formula & space group & system & functional & remark & result \\
\hline
Ca$_5$GeSi$_2$ & I4/mcm & - & ML-r2SCAN meta-GGA & - & formation energy -0.62 eV per atom \\
CsYSe2 & R-3m & neutral Se vacancy, Se-rich & ML-r2SCAN meta-GGA & - & formation energy 4.96 eV \\
Ga6B & Pm-3m & B and Ga on each other's sites, charge: 0 & ML-r2SCAN meta-GGA & - & energy to exchange two nearby atoms 1.86 eV \\
Ta-Si-O glass (cation ratio Ta:Si = 70:30) & - & - & ML-HSE06 hybrid DFT & a learned potential made the glass & estimated gap with tail states 4.84 eV \\
Hf$_3$Rh$_2$ & P4/mmm & - & ML-r2SCAN meta-GGA & - & bulk modulus 165 GPa \\
amorphous Be$_{0.8}$Ga$_{0.2}$O$_{1.5}$/Si & - & - & ML-r²SCAN with hybrid band edges & a learned potential made the glass; this method failed a lab check & electron barrier 1.57 eV \\
amorphous Ti$_{0.9}$Sc$_{0.1}$O$_{1.95}$/1L-MoSe$_2$ & - & - & ML-r²SCAN with hybrid band edges & a learned potential made the glass; this method failed a lab check & electron barrier 0.11 eV \\
K$_8$Mg$_3$Zn$_2$H$_{18}$ & R3m & zinc self-interstitial & ML-r²SCAN with HSE06 band edges & further charges may be stable & transition level above valence band (0/-1) 3.65 eV \\
TaC/AlGaN$_2$(10-10) interface & - & - & ML-r2SCAN meta-GGA & - & interface energy 1.51 J/m² \\
Sr(BF$_4$)$_2$ & C2/m & fluorine self-interstitial & ML-r²SCAN with HSE06 band edges & further charges may be stable & transition level above valence band (0/-1) 3.30 eV \\
Si$_{28.5}$Mg$_{12.2}$O$_{39.1}$N$_{20.1}$ glass & - & - & an ML model of a learned potential & - & density 2.70 g/cm³ \\
Rb2Ti5Rh15N16O6 & Fmmm & - & ML-r²SCAN, quasi-harmonic to first order & - & mean linear thermal expansion at 300 K by r2SCAN 7.9 10⁻⁶/K \\
Zr-Hf-Ti-Y-O glass (cation ratio Zr:Hf:Ti:Y = 32:27:20:21) & - & - & ML-r2SCAN meta-GGA & a learned potential made the glass & static dielectric constant 22.2 \\
BaTb$_2$O$_4$ & C2/m & Ba–Tb antisite pair, charge: 0 & ML-r2SCAN meta-GGA & - & energy to exchange two nearby atoms 1.89 eV \\
Zr$_6$Fe$_4$CuIr & P-42$_1$m & - & ML-r2SCAN meta-GGA & - & estimated band gap 0.00 eV \\
RuAl(110)/YF$_3$(111) stack & - & - & ML-r²SCAN+rVV10 with HSE06 band edges & - & electron barrier 3.97 eV \\
ZnTaPS5 & P-1 & - & ML-r²SCAN+rVV10 & - & shear modulus 15.0 GPa \\
Y$_8$Zn$_2$Sb$_3$Ir$_3$S$_9$ & P2/m & - & ML-r2SCAN meta-GGA & - & plasma frequency 2.47 eV \\
Zn4Pt3Si3O16 & R32 & (11-20) surface & ML-r2SCAN meta-GGA & - & surface energy 1.49 J/m² \\
Sr$_2$CuGaO$_3$Te & P4/nmm & - & ML-r2SCAN meta-GGA & without LO-TO splitting & highest zone-center phonon frequency 614 cm⁻¹ \\
TiVSbO6 & P42nm & (100) surface, from the bulk band edges & ML-r²SCAN+U & - & ionization potential 6.58 eV \\
Si-Nb-P-O glass (cation ratio Si:Nb:P = 56:24:20) & - & - & ML-r2SCAN meta-GGA & a learned potential made the glass & static dielectric constant 6.32 \\
Ba$_6$Mg$_3$GeO$_{10}$ & C2 & - & ML-r2SCAN meta-GGA & - & electronic permittivity by r2SCAN 3.92 \\
PdSi$_{15}$C$_{16}$ & Cm & (20-1) surface plane, from the bulk band edges & ML-HSE06 hybrid DFT & - & ionization potential 5.73 eV \\
MgInSn$_6$ & P4/mmm & - & ML-r2SCAN meta-GGA & - & formation energy 0.11 eV per atom \\
largely disordered AlY on amorphous ZrO$_2$ & - & - & ML-r2SCAN meta-GGA & a learned potential made the glass; this method failed a lab check & effective work function 3.53 eV \\
K$_5$Bi$_5$Sb$_2$Te$_3$S$_{10}$ & R-3m & - & ML-r²SCAN+rVV10 & - & mean electron effective mass 0.246 electron masses \\
P4/mmm Sr2Nb5O9(001) on P-3m1 MgI2(0001) & - & - & ML-r²SCAN+rVV10 with HSE06 band edges & this method failed a lab check & electron barrier 0.12 eV \\
Sn-In-Al-Ge-O glass (cation ratio Sn:In:Al:Ge = 66:22:7:5) & - & - & ML-r²SCAN+rVV10 & a learned potential made the glass & density 6.40 g/cm³ \\
HfAu$_2$Si & Pnma & (100) surface plane & ML-r2SCAN meta-GGA & - & surface energy 1.43 J/m² \\
Ta(La) alloy at 600 K & - & - & ML-r2SCAN meta-GGA & - & free energy of segregation to grain boundaries -1.35 eV \\
F$_6$NaRhTl$_2$ & R-3m, no. 166 & temperature: 300 K & ML-r²SCAN+U & - & isotopically pure lattice thermal conductivity 0.69 W/(m K) \\